Predictions of a model fitted to DFT for real and hypothetical materials.

strontium calcium copper oxide SrCaCu12O8 in Cc, at 300 K; ML-r²SCAN+U; lattice thermal conductivity κ_pure of isotopically pure material: 1.11 W/(m K)
Ta-Cu-Sn compound TaCu2Sn in Pmmn, (101) facet; ML-r²SCAN; work function: 4.67 eV
In(101)–La-terminated La2SiO5(010) (X1 oxyorthosilicate structure) interface; ML-r²SCAN+rVV10 with HSE06 band edges; electron Schottky barrier: 2.13 eV
Rb6OTe2 in P-3m1; ML-r²SCAN+rVV10; predicted band gap: 1.92 eV